Properties predicted by machine learning for real and hypothetical materials.

Q: What does ML-HSE06 hybrid DFT give for Ag2LiKI4 [#82]?
A: The predicted band gap is 3.43 eV.